Formula & Functional & Interfacial energy [J/m^2] \\
\hline
3C-SiC(001) contacted by niobium monosulfide & ML-r²SCAN & 1.22 \\